crystal, symmetry, case, method, remark, result
InSb(100) [F-43m]/B₆As(10-11) [R-3m] interface, -, -, ML-r2SCAN+rVV10, this method failed a lab check, work of separation 1.8 J/m²
GeH6S2, C2/m, -, ML-r2SCAN+rVV10, -, energy of formation -0.1 eV per atom
Sr₃Y₂Si₃, Cmce, (113) slab, ML-RPBE, -, adsorption energy of H by RPBE -0.7 eV
SrCN₂, R-3m, "lithium in an interstitial position, at the defect's most favorable μ limit", ML-r2SCAN with HSE06 band edges, further charges may be stable, formation energy with Fermi level in mid gap -0.2 eV
C11H11ClO3, P21/c, "neutral O vacancy, O-rich", ML-r2SCAN, -, defect formation energy 2.2 eV
RuIrO₅, P4/nmm, (111) slab, ML-r2SCAN+rVV10, -, surface energy 1.2 J/m²
I41/a NbO2(100) on F-43m SiC(110), -, -, ML-r2SCAN+rVV10 with HSE06 band edges, -, valence offset (film less substrate) 0.6 eV
In₀.₁₈₇₅Al₀.₈₁₂₅As₀.₁₈₇₅Sb₀.₈₁₂₅/AlGaSb (Al content 87.5%) interface (substrate: In₀.₇₅Al₀.₂₅As(001)), -, -, ML-HSE06 + SOC, this method failed a lab check, hole barrier from the first layer into the second -0.1 eV
Rh₄IrAl₅, P4/mmm, -, ML-r2SCAN, -, energy of formation -1.1 eV per atom
ScSi deposited on diamond(100), -, -, ML-r2SCAN, -, interface energy 3.3 J/m²
Ho₆ReO₁₂, R-3, -, ML-HSE06, 4f levels left out, estimated band gap 1.7 eV
Nb₂Cu₃Mg, P6₃/mmc, (20-23) slab, ML-r2SCAN, -, surface energy 2.0 J/m²
HgMgSe, P3m1, -, ML-r2SCAN+rVV10, without LO-TO splitting, top optical phonon 288 cm⁻¹
Pd deposited on Ge(100), -, -, ML-r2SCAN with HSE06 band edges, this method failed a lab check, electron barrier 0.6 eV
Re₂P deposited on Ga₂AsP(001), -, -, ML-r2SCAN, -, interface energy 1.5 J/m²
Hg₁₅Ni₁₃O₂₈, P-3, -, ML-r2SCAN, -, energy of formation -0.8 eV per atom